Rough figures, taken from calculations and perturbed at random

[approximate HSE06] ferroelectric orthorhombic hafnia, (C_O–Mg_Hf) defect complex (remark: C_O–Mg_Hf(-2) has rearranged away from the named sites; the host may rearrange around C_O–Mg_Hf(-2)): transition level above valence band (-2/-4) = 3.55 eV
[approximate HSE06] B4 zinc(II) oxide, (Li_Zn–Na_Zn) defect complex (remark: Li_Zn probably holds its hole too weakly here; a level of Na_Zn may be missing): binding energy (positive if they attract) (Li_Zn(-1) + Na_Zn(-1) → Li_Zn–Na_Zn(-2)) = -0.56 eV